formula  space group  functional  volume [Å³ per atom]
Pd₂Cu₂Ca  I4/mmm  ML-r²SCAN  17